Neural-network predictions (not first-principles results).

Calculations on Zn2In3GaO6 (space group P4/mmm) with ML-r²SCAN+U yield an elastic anisotropy index Aᵁ of 1.7.

With ML-r2SCAN meta-GGA, we obtain for ScRuGe (space group R3m) an elastic anisotropy index Aᵁ of 0.5.

With ML-r2SCAN meta-GGA, we obtain for Sr2Zn6AgB (space group R-3m) an elastic anisotropy index Aᵁ of 1.0.

Calculations on Y3RhFeIn3Ge (space group P4mm) with ML-r2SCAN meta-GGA yield an elastic anisotropy index Aᵁ of 0.4.

Calculations on La5Y2ScPb4Au (space group P4/mmm) with ML-r2SCAN meta-GGA yield an elastic anisotropy index Aᵁ of 0.5.

Calculations on CaY2Cu2MgIn3 (space group P3m1) with ML-r2SCAN meta-GGA yield an elastic anisotropy index Aᵁ of 0.5.

Calculations on Ba2Sr3Sc2 (space group C2/m) with ML-r2SCAN meta-GGA yield an elastic anisotropy index Aᵁ of 1.9.

Calculations on CuNiSnF6 (space group P312) with ML-r²SCAN+U yield an elastic anisotropy index Aᵁ of 1.3.